Estimates for ideal, clean interfaces

BaSiF6(10-10)/Sc4C3(100) junction by ML-estimated r2SCAN+rVV10 -> work per unit area to separate the interface into two free surfaces 1.07 J/m^2
HfRu(111)/SiGe(110) junction by ML-estimated r2SCAN+rVV10 (remark: this method failed a lab check: work of separation) -> work per unit area to separate the interface into two free surfaces 3.85 J/m^2